Surrogate-model predictions

Compound, Space group, System, Method, Result
4H-carborundum, "P6₃mc, No. 186", fluorine-sulfur pair (F_C–S_Si), ML-estimated HSE06 hybrid DFT, "binding energy Eb ((F_C-S_Si)⁰ from F_C⁰ + S_Si⁰, positive means attraction) 2.89 eV"
gallium mononitride, -, lithium-lithium pair (Liᵢ–Liᵢ), ML-predicted HSE06 hybrid DFT, "binding energy Eb ((Liᵢ-Liᵢ)⁺² from Liᵢ⁺¹ + Liᵢ⁺¹, positive means attraction) -0.29 eV"
elemental silicon, -, selenium-manganese pair (Se_Si–Mnᵢ), ML-predicted HSE06 hybrid DFT, "binding energy Eb ((Se_Si-Mnᵢ)⁺¹ from Se_Si⁰ + Mnᵢ⁺¹, positive means attraction) 1.14 eV"
bixbyite diindium trioxide, -, titanium-chlorine pair (Ti_In–Clᵢ), surrogate HSE06 hybrid DFT, "binding energy Eb ((Ti_In-Clᵢ)⁺² from Ti_In⁺¹ + Clᵢ⁺¹, positive means attraction) -0.06 eV"
C-type scandium sesquioxide, -, rhenium-silicon pair (Re_Sc–Si_Sc), ML-estimated HSE06 hybrid DFT, "binding energy Eb ((Re_Sc-Si_Sc)⁰ from Re_Sc⁻¹ + Si_Sc⁺¹, positive means attraction) 0.66 eV"
hafnium(IV) oxide, "Pca2₁, No. 29", sodium-vacancy pair (Na_Hf–V_Hf), surrogate HSE06 hybrid DFT, "binding energy Eb ((Na_Hf-V_Hf)⁰ from Na_Hf⁰ + V_Hf⁰, positive means attraction) 1.53 eV"
A-lanthanum sesquioxide, -, titanium-lanthanum pair (Ti_La–Laᵢ), surrogate HSE06 hybrid DFT, "binding energy Eb (neutral defects, positive means attraction) 1.73 eV"
gallium monoarsenide, -, phosphorus-nitrogen pair (P_Ga–Nᵢ), estimated HSE06 hybrid DFT, "binding energy Eb (neutral defects, positive means attraction) 1.32 eV"
magnesium monoxide, -, hafnium-sodium pair (Hf_Mg–Na_Mg), estimated HSE06 hybrid DFT, "binding energy Eb ((Hf_Mg-Na_Mg)⁻¹ from Hf_Mg⁰ + Na_Mg⁻¹, positive means attraction) 0.18 eV"
ordered Hf₀.₅Zr₀.₅O₂, "Pc, No. 7", "iron-lanthanum pair (Fe_Hf–La_Hf), alloy with ordered site occupancy", surrogate HSE06 hybrid DFT, "binding energy Eb ((Fe_Hf-La_Hf)⁻¹ from Fe_Hf⁰ + La_Hf⁻¹, positive means attraction) 0.4 eV"
alpha-quartz germanium(IV) oxide, "P3₁21, No. 152", lutetium-magnesium pair (Lu_Ge–Mg_Ge), estimated HSE06 hybrid DFT, "binding energy Eb ((Lu_Ge-Mg_Ge)⁻¹ from Lu_Ge⁻¹ + Mg_Ge⁰, positive means attraction) 1.55 eV"
corundum (aluminum(III) oxide), -, potassium-titanium pair (K_Al–Ti_Al), ML-predicted HSE06 hybrid DFT, "binding energy Eb (EF = Ev + Eg/2, positive means attraction) 1.43 eV"